# Approximate values from a learned model for possibly hypothetical materials (not first-principles results)

1. P63/mmc Ti(0001) on Fm-3m SrS(100): ML-r²SCAN+rVV10 with HSE06 band edges (remark: this method failed a lab check) electron barrier height 0.1 eV
2. SiAlScOx glass (Si:Al:Sc = 50:41:9): an ML model of a learned potential density 2.5 g/cc
3. Ca₂Y₇Al₁₂ [Imma]: ML-r2SCAN meta-GGA heat of formation -0.5 eV/atom
4. Tb₂Al₂Pb [P4/mbm], neutral Tb vacancy, Tb-rich: ML-r2SCAN meta-GGA formation energy 2.8 eV